Estimates only: a machine-learned model predicted what each named method would give, and no value below is a calculation or measurement. Some random noise has been added.

Evaluating the binding energy for the first-neighbour pair formed by the tellurium-on-Se substitution and an extra vanadium atom on the monolayer in single-layer WSe2 (remark: all defects neutral) with surrogate DFT-HSE06 gives about 0.58 eV.
We report the surrogate DFT-HSE06 pairing energy (isolated defects minus complex) for neutral defects for the tin-nickel pair (Sn_Cu–Ni_i) in cuprite copper(I) oxide as about 1.4 eV.
Property: complex binding energy (energy released on pairing) for neutral defects; system: Ag on Ga's site next to Re on Ga's site in zinc-blende GaSb (F-43m); surrogate DFT-HSE06 value: about 0.4 eV.
Surrogate r2SCAN+rVV10 predicts the work of separation after relaxation for a layer of CuPd(110) on a substrate of tetragonal zirconia-structured HfO2(101) with sulfur at 0.86 monolayer coverage sandwiched between them (remark: this method failed a lab check: a work of adhesion's change between two substrates) to be 0.5 J/m².
What does surrogate DFT-HSE06 give for the pairing energy (neutral pair from neutral constituents, isolated defects minus complex) of the (Pt_{i} + Sn_{Ge}) complex in zinc-blende SiGe (an ordered alloy)? 0.9 eV.
For Ni(111) in contact with Pt-terminated PtCoO2(0001) across an interface containing chromium at 0.56 monolayer coverage (remark: not checked against measurements), the surrogate DFT-r2SCAN work of separation after relaxation is 4.2 J/m².
